Rough figures, taken from calculations and perturbed at random

When interstitially diffusing O carrying total charge -2 in β-Si3N4 is calculated with approximate r2SCAN, the energy barrier for diffusion (excluding formation) (along [0 0 1]) is 0.37 eV.